Na9Ga2Bi3As6Se23 (P-1) by ML-r²SCAN => static dielectric constant 16.4
In2TiO2 (#12) by ML-r²SCAN => estimated band gap 0.00 eV
melt-quenched amorphous ZrO₂-HfO₂-SiO₂ (23 mol% HfO₂ and 11 mol% SiO₂, balance ZrO₂) by ML-r²SCAN (remark: a learned potential made the glass) => static dielectric constant 20.1
FrMg6Ag2P5 (#6) by ML-r²SCAN => effective mass (holes) 0.69 m₀
RbPI3 (#14) by ML-r2SCAN+rVV10 => formation energy -0.69 eV per atom
Rb3BSe3 (P21/c) by ML-r2SCAN+rVV10 (remark: without LO-TO splitting) => top zone-centre optical mode 698 cm-1
LiCu2Ga (Fm-3m) by ML-GGA-PBEsol => estimated band gap 0.00 eV
Ca3BN3 (#194), (11-22) slab by ML-r2SCAN+rVV10 => ionization energy 2.70 eV
amorphous Se-Sn-Ag-In (25 at.% Sn, 17 at.% Ag and 16 at.% In, balance Se) by ML-r2SCAN+rVV10 (remark: a learned potential made the glass) => ΔE_form -0.24 eV per atom
Li3CrV4O8 (#12) by ML-r2SCAN+U (remark: without LO-TO splitting) => top zone-centre optical mode 616 cm-1
Sr2SiSe4 (#14) by ML-HSE06 (remark: without LO-TO splitting) => top zone-centre optical mode 450 cm-1
Mg (0001) coating on Mg-terminated KMgF3 (001) by ML-r2SCAN+rVV10 (remark: this method failed a lab check) => work of separation (WoS) 0.36 J/m^2
Zr2AuSb3 (P-4m2), (201) surface by an ML model of the study of adsorption in HSE06+D4 (starting from r2SCAN's structures) => ΔE_ads(CO) at the HSE06-D4 level -1.39 eV
Zr5Zn3Fe9Si3 (#187) by ML-r²SCAN => unscreened plasma frequency 1.79 eV
PbBr2F8 (#82) by ML-DD-r2SCANH with spin-orbit coupling => estimated band gap 6.94 eV
LuTeBr (#59) by ML-r2SCAN+rVV10 => effective mass (holes) 0.42 m₀
Ba2BiO2(AsO4) (Cmc21), (131) surface by ML-r2SCAN+rVV10 => ionization energy 4.96 eV
Ba6Ca3Hf2ZrAl4 (#5) by ML-r²SCAN => estimated band gap 0.00 eV
orthorhombic Ni2Ge (100)/tetragonal BaTe2 (112) stack, lattice match 2 by ML-r2SCAN+rVV10 with HSE06 band edges (remark: this method failed a lab check) => n-type Schottky barrier 0.78 eV
LaNi4Si4 (#137), (110) slab by ML-r²SCAN => specific surface energy 1.41 J/m^2
body-centered cubic molybdenum, barium dissolved at low concentration by ML-r²SCAN => E_sol relative to the pure solute element 6.23 eV
Re impurity in Pd at T = 600 K by ML-r²SCAN => ΔG_seg at grain boundaries -0.17 eV
Bi (0001) coating on MgF2 (100) by ML-r2SCAN+rVV10 with HSE06 band edges => n-type Schottky barrier 2.29 eV
Rb2AgNpBr8 (#10) by ML-r2SCAN+rVV10 => formation energy -1.41 eV per atom
amorphous Se-S-In (29 at.% S and 6 at.% In, balance Se) by ML-r2SCAN+rVV10 (remark: a learned potential made the glass) => Young's modulus 12.6 GPa
Ba3Rh4Zn2 (#12) by ML-r²SCAN => formation energy -0.32 eV per atom
amorphous W84Zn16 oxide by ML-r2SCAN+rVV10 (remark: a learned potential made the glass) => ΔE_form -2.20 eV per atom
Te (Pm-3n), dilute Zn solute by ML-r²SCAN => E_sol relative to the pure solute element -0.31 eV
Sr2GeO (#160), (0001) slab by ML-RPBE => E_ad of H using RPBE -0.65 eV
amorphous silicon tantalum scandium lanthanum oxide (Si0.46Ta0.36Sc0.12La0.06O2.09) by ML-HSE06 (remark: a learned potential made the glass) => estimated band gap including tail states 5.15 eV
VS2/1L Bi2Se3 contact by ML-r2SCAN+rVV10 => energy per unit area to separate the interface into unrelaxed slabs 0.27 J/m^2
amorphous Se-Zn-Ga (23 at.% Zn and 20 at.% Ga, balance Se) by ML-r2SCAN+rVV10 (remark: a learned potential made the glass) => ΔE_form -0.62 eV per atom